Estimates for ideal, clean interfaces

ScSi(010)/ZnCl₂(010) by estimated r²SCAN+rVV10 (remark: this method failed a lab check: work of separation) -> work of separation 1.2 J m⁻²
Pt₃Ge(101)/Ta(110) by estimated r²SCAN+rVV10 -> work of separation 5.06 J m⁻²
MoSe₂(0001)/Ag₂GeS₃(010) by estimated r²SCAN+rVV10 -> work of separation 0.32 J m⁻²
Nb₂Se(001)/Y₂C(101̄4) by estimated r²SCAN+rVV10 -> work of separation 1.72 J m⁻²
Al(001)–B-terminated YB₂(0001) interface by estimated r²SCAN+rVV10 (remark: this method has passed no lab check, and failed one on pairs that react) -> work of separation 4.02 J m⁻²
Pnma CaZrO3(010) on P63/mmc InGaO3(0001) by estimated r²SCAN+rVV10 -> work of separation 1.4 J m⁻²
TiW(100) [bcc (100)]/BaI₂(001) by estimated r²SCAN+rVV10 (remark: this method failed a lab check: work of separation) -> work of separation 0.83 J m⁻²
Cmcm VB(111) on P21/m MoTe2(001) by estimated r²SCAN+rVV10 -> work of separation 1.08 J m⁻²
ferroelectric orthorhombic HfO₂(100)/CaTe(100) by estimated r²SCAN+rVV10 -> work of separation 0.59 J m⁻²
Ag(100)/Ru(101̄0) by estimated r²SCAN+rVV10 -> work of separation 2.88 J m⁻²
Pnnm Ti2Se(100) on P41212 SiO2(001) by estimated r²SCAN+rVV10 (remark: this method failed a lab check: work of separation) -> work of separation 2.47 J m⁻²
La(111)–Pd₂Si(0001) interface by estimated r²SCAN+rVV10 (remark: this method has passed no lab check, and failed one on pairs that react) -> work of separation 3.05 J m⁻²